Estimates for ideal, clean interfaces

Compound & Functional & Remark & Work of separation W_sep [J/m2] \\
\hline
orthorhombic IrGe(011) on hexagonal LaSeF(0001) & ML-predicted r2SCAN+rVV10 & this method failed a lab check: work of separation & 0.83 \\
tetragonal Nb5Si3(101) on columbite-type MgNb2O6(100) & ML-predicted r2SCAN+rVV10 & this method failed a lab check: work of separation & 2.01 \\
cubic Pd3Sn(111) on hexagonal Pt2Ge(11-21) & ML-predicted r2SCAN+rVV10 & - & 2.81 \\
orthorhombic Pt3Ge2(101) on cubic HfRu(111) & ML-predicted r2SCAN+rVV10 & - & 3.87 \\
R-3m NiCl2(0001) on Cmce LaOS(201) & ML-predicted r2SCAN+rVV10 & - & 0.32 \\
Fddd RuAl2(101) on P63/mmc GaS(0001) & ML-predicted r2SCAN+rVV10 & - & 0.46 \\
trigonal Ta2C(01-11) on hexagonal WSe2(0001) & ML-predicted r2SCAN+rVV10 & this method failed a lab check: work of separation & 1.01 \\
face-centered cubic Pd(111) on tetragonal AgGaSe2(101) & ML-predicted r2SCAN+rVV10 & this method failed a lab check: work of separation & 1.85 \\